* amorphous P0.8Sc0.2O2.3–4H-SiC interface: ML-r2SCAN with hybrid band edges (remark: a learned potential made the glass; this method failed a lab check) ΔEc (barrier for electrons) 4.20 eV
* rhombohedral Mn29Co2Ge23 [R3m, rhombohedral]: ML-DFT (PBEsol) G-modulus 89 GPa
* a-Fe86W3P11: ML-r2SCAN meta-GGA (remark: a learned potential made the glass) density 7.83 g/cc
* Zn2Al2O5 [Ima2], Fe on Al's site, in the growth that favours it most: ML-r2SCAN with HSE06 band edges (remark: further charges may be stable) defect formation energy E^f for a mid-gap Fermi level 0.07 eV
* monoclinic Sr4SeS3 [C2/m, monoclinic]: ML-r2SCAN+rVV10 direction-averaged phonon thermal conductivity of the isotopically pure crystal at room temperature from the Boltzmann transport equation with r2SCAN 8.1 W/m·K
* non-crystalline Ge41As11Se48: ML-r2SCAN with HSE06's shift (remark: a learned potential made the glass; this method failed a lab check) predicted Tauc band gap 0.99 eV
* monoclinic LaSi2Al [Pm, monoclinic]: ML-r2SCAN meta-GGA predicted band gap 0.00 eV
* orthorhombic Hf4AgAuO2 [Amm2, orthorhombic]: ML-r2SCAN meta-GGA bulk modulus K 171 GPa
* In0.875Ga0.125As0.25P0.75/In0.6875Ga0.3125As on AlP0.625Sb0.375(110): ML-HSE06 with spin–orbit coupling (remark: this method failed a lab check) VBO (first layer relative to the second layer) -0.39 eV
* In0.25Al0.1875Ga0.5625As/InAlAs (In fraction 0.625) heterojunction grown on Al0.4375Ga0.5625As(001): ML-HSE06 with spin–orbit coupling (remark: this method failed a lab check) VBO (first layer relative to the second layer) -0.03 eV
* tetragonal CeZr3O8 [I4/mcm, tetragonal]: ML-r2SCAN meta-GGA average linear thermal expansion coefficient at room temperature 10.2 10⁻⁶/K
* LiYMgMoO6 [P21]: ML-HSE06 hybrid DFT predicted band gap 4.25 eV